Estimated by a model fitted to DFT

Calculations on Ni migration by the vacancy mechanism in ZrO2 [P21/c] (monoclinic, on Zr's site, paired with a vacancy of Zr, charge +2) with surrogate r2SCAN yield a migration enthalpy of 2.93 eV. Calculations on S_i with charge -2 in rutile GeO2 with estimated r2SCAN yield a hopping barrier for long-range diffusion of 0.74 eV. Calculations on the -5 state of K(Al) diffusing via V(Al) in Al2O3 [R-3c] (corundum) with ML-r2SCAN yield a migration barrier of 2.64 eV. Calculations on interstitial Ca carrying total charge +2 in HfZrO4 (ordered ferroelectric) with surrogate HSE06 yield a hopping barrier for long-range diffusion of 2.1 eV. With ML-predicted r2SCAN, we obtain for Ba on Al moving with a neighbouring V_Al carrying total charge -4 in AlN [P63mc] (wurtzite) a kinetic barrier to long-range diffusion of 3.14 eV. With ML-r2SCAN, we obtain for As_Ag with a neighbouring V_Ag in fcc Ag a migration energy of 0.54 eV. With surrogate r2SCAN, we obtain for migration of interstitial iodine in SiC [F-43m] (3C, charge +1) a long-range migration barrier of 1.67 eV. Calculations on the +1 state of interstitially diffusing F in Y2O3 (bixbyite) with surrogate r2SCAN yield a migration barrier of 1.98 eV. Calculations on mobile interstitial Cr [0] in diamond with ML-predicted HSE06 yield a migration barrier of 2.58 eV. With estimated r2SCAN, we obtain for interstitially diffusing Ba, q = +2 in β-Ga2O3 a kinetic barrier to long-range diffusion of 1.13 eV. Calculations on vacancy-mediated Cu_Zn (V_Zn partner) in charge state -3 in zinc-blende ZnTe with surrogate r2SCAN yield a migration barrier of 1.28 eV. Calculations on mobile interstitial Re with charge +1 in GaSb (zinc-blende) with ML-r2SCAN yield a migration barrier of 0.75 eV. Calculations on interstitial Mn carrying total charge +2 in litharge-type SnO with surrogate HSE06 yield an energy barrier for diffusion (excluding formation) of 0.62 eV. Calculations on interstitial Nb diffusion in CdTe [F-43m] (zinc-blende, charge +4) with ML-predicted r2SCAN yield a migration energy of 1.37 eV. Calculations on the +2 state of Ru interstitial in AlAs [F-43m] (zinc-blende) with estimated HSE06 yield an energy barrier for diffusion (excluding formation) of 1.62 eV. With ML-r2SCAN, we obtain for N in interstitial configuration [-1] in LaAlO3 [R-3c] (rhombohedral) a kinetic barrier to long-range diffusion of 1.33 eV. With estimated r2SCAN, we obtain for Ca in interstitial configuration carrying total charge +2 in MoS2 [P63/mmc] (bulk 2H) a migration enthalpy of 1.37 eV. With ML-r2SCAN, we obtain for interstitial Se atoms carrying total charge -2 in YOF (rhombohedral) an energy barrier for diffusion (excluding formation) of 1.57 eV. Calculations on interstitial As diffusion in SrTiO3 [I4/mcm] (tetragonal, charge +5) with ML-estimated r2SCAN yield a rate-limiting migration barrier of 1.73 eV. Calculations on diffusing Ge interstitials with charge 0 in cubic BN with ML-predicted r2SCAN yield a migration barrier of 1.82 eV. Calculations on the interstitial Ga atom [+1] in SnO2 (rutile) with ML-predicted r2SCAN yield an activation energy for migration of 0.6 eV. Calculations on the Fe_Hf–V_Hf complex with charge 0 in HfO2 [P21/c] (monoclinic) with estimated r2SCAN yield a migration barrier of 3 eV. With ML-predicted HSE06, we obtain for Al_Zn with a neighbouring V_Zn carrying total charge -1 in ZnS (zinc-blende) a long-range migration barrier of 1.61 eV. Calculations on Mn on interstitial sites with charge +3 in ZnSe (zinc-blende) with ML-estimated r2SCAN yield a migration barrier of 0.9 eV. Calculations on Sn atom at an interstitial site in charge state +1 in SiGe (ordered zinc-blende) with estimated r2SCAN yield a rate-limiting migration barrier of 1.44 eV. Calculations on Mn interstitial in the +2 charge state in rhombohedral LiTaO3 with estimated r2SCAN yield an activation energy for migration of 1.46 eV. With ML-r2SCAN, we obtain for Be_Ti–V_Ti pair, q = -6 in TiO2 [I41/amd] (anatase) a kinetic barrier to long-range diffusion of 1.91 eV. Calculations on F on interstitial sites in charge state +1 in Si2N2O [Cmc21] (orthorhombic) with ML-estimated r2SCAN yield an activation energy for migration of 1.38 eV. With ML-r2SCAN, we obtain for Lu atom at an interstitial site in the +1 charge state in WSe2 [P63/mmc] (bulk 2H) an activation energy for migration of 1.74 eV.